Surrogate-model predictions

With ML-predicted HSE06 hybrid DFT, we obtain for a pair made of Ag replacing Zr and Ti replacing Zr in m-ZrO$_{2}$ (remark: shallow levels aren't counted) a double donor level (+/2+) above E$_{v}$ of 0.24 eV.
Calculations on a pair made of Mg replacing C and Zn replacing Si in 4H-SiC with estimated HSE06 hybrid DFT yield a binding energy of the complex (Fermi energy at the conduction band edge, > 0 is attractive) of -1.6 eV.
Calculations on Y on Hf's site next to interstitial N in monoclinic HfO2 (space group P21/c) with ML-estimated HSE06 hybrid DFT yield a binding energy of the complex ($\mathrm{Y_{Hf}}^{-}$ + $\mathrm{N_{i}}^{3+}$ ⇌ ($\mathrm{Y_{Hf}}$–$\mathrm{N_{i}}$)$^{2+}$, > 0 is attractive) of 1.08 eV.
With surrogate HSE06 hybrid DFT, we obtain for a pair made of Li replacing Mg and Zr replacing Mg in MgO (space group Fm$\bar{3}$m) a binding energy of the complex ($\mathrm{Li_{Mg}}^{-}$ + $\mathrm{Zr_{Mg}}^{2+}$ ⇌ ($\mathrm{Li_{Mg}}$–$\mathrm{Zr_{Mg}}$)$^{+}$, > 0 is attractive) of 1.01 eV.
With estimated HSE06 hybrid DFT, we obtain for Sn on Al's site next to W on Al's site in wurtzite AlN (space group P63mc) a binding energy of the complex ($\mathrm{Sn_{Al}}^{+}$ + $\mathrm{W_{Al}}^{+}$ ⇌ ($\mathrm{Sn_{Al}}$–$\mathrm{W_{Al}}$)$^{2+}$, > 0 is attractive) of -0.39 eV.
Calculations on W migration by the interstitial mechanism in ZnTe (space group F-43m) (zinc-blende, charge +6) with ML-estimated HSE06 hybrid DFT yield a migration barrier of 2.11 eV.
Calculations on a pair made of C replacing Al and Nb replacing Al in alpha-Al$_{2}$O$_{3}$ with estimated HSE06 hybrid DFT yield a binding energy of the complex ($\mathrm{C_{Al}}^{3-}$ + $\mathrm{Nb_{Al}}^{-}$ ⇌ ($\mathrm{C_{Al}}$–$\mathrm{Nb_{Al}}$)$^{4-}$, > 0 is attractive) of 2.44 eV.
With ML-predicted HSE06 hybrid DFT, we obtain for Y migration by the interstitial mechanism in Si (space group Fd-3m) (diamond-cubic, charge +3) a migration barrier of 1.6 eV.
Calculations on F migration by the vacancy mechanism in Ti (space group P63/mmc) (hcp, on Ti's site, paired with a vacancy of Ti) with ML-predicted r2SCAN meta-GGA yield a migration barrier of 1.19 eV.
With ML-predicted HSE06 hybrid DFT, we obtain for a pair made of C replacing Si and P replacing O in hafnon (HfSiO$_{4}$) (remark: shallow levels aren't counted) a transition level (+/3+) below E$_{c}$ of 4.52 eV.
With ML-estimated HSE06 hybrid DFT, we obtain for a pair made of Al replacing Sn and the C interstitial in α-SnO (space group P4/nmm) a binding energy of the complex (neutral defects, > 0 is attractive) of 1.42 eV.
With ML-predicted r2SCAN meta-GGA, we obtain for Y interstitial migration in zinc-blende GaAs (3+ charge state) a migration barrier of 1.55 eV.
Calculations on vacancy-assisted diffusion of substitutional F on O sites in tetragonal SrTiO$_{3}$ (1+ charge state) with ML-estimated r2SCAN meta-GGA yield a migration barrier of 1.66 eV.
Calculations on a pair made of Ca replacing Si and I replacing N in beta-Si$_{3}$N$_{4}$ with ML-predicted HSE06 hybrid DFT yield a binding energy of the complex ($\mathrm{Ca_{Si}}^{0}$ + $\mathrm{I_{N}}^{2+}$ ⇌ ($\mathrm{Ca_{Si}}$–$\mathrm{I_{N}}$)$^{2+}$, > 0 is attractive) of 2.11 eV.
With ML-estimated HSE06 hybrid DFT, we obtain for a pair made of Sn replacing Zn and Te replacing O in zincite (ZnO) a binding energy of the complex (neutral defects, > 0 is attractive) of 0.1 eV.
With ML-estimated HSE06 hybrid DFT, we obtain for a pair made of C replacing Si and Y replacing Si in alpha-quartz SiO$_{2}$ (space group P3$_{2}$21) (remark: shallow levels aren't counted) a donor level (0/+) below E$_{c}$ of 6.72 eV.
Calculations on a pair made of Be on a lattice site and the Na interstitial in cubic diamond (C) with ML-HSE06 hybrid DFT yield a binding energy of the complex (Fermi energy at the conduction band edge, > 0 is attractive) of 3.11 eV.
With ML-HSE06 hybrid DFT, we obtain for Mg on Si's site next to Te on O's site in Si2N2O (space group Cmc21) (remark: shallow levels aren't counted) a donor level (0/+) above E$_{v}$ of 2.13 eV.
Calculations on Se interstitial migration in zinc-blende InP (neutral charge state) with ML-predicted HSE06 hybrid DFT yield a migration barrier of 1.06 eV.
With surrogate HSE06 hybrid DFT, we obtain for Be migration by the interstitial mechanism in ZrSiO4 (space group I41/amd) (zircon-type, charge +2) a migration barrier of 0.37 eV.
With ML-predicted r2SCAN meta-GGA, we obtain for Pt migration by the interstitial mechanism in GeO2 (space group P42/mnm) (rutile, charge 0) a migration barrier of 0.82 eV.
Calculations on a pair made of La replacing Mo and Nb replacing Mo in 2H-MoS$_{2}$ with estimated HSE06 hybrid DFT (remark: shallow levels aren't counted) yield a double acceptor level (2-/-) below E$_{c}$ of 0.66 eV.
With ML-estimated r2SCAN meta-GGA, we obtain for B migration by the vacancy mechanism in Ni (space group Fm-3m) (fcc, on Ni's site, paired with a vacancy of Ni) a migration barrier of 1.12 eV.
With ML-predicted HSE06 hybrid DFT, we obtain for a pair made of Ti replacing B and a N self-interstitial in BN (space group F$\bar{4}$3m) a binding energy of the complex (Fermi energy at mid-gap, > 0 is attractive) of 2.42 eV.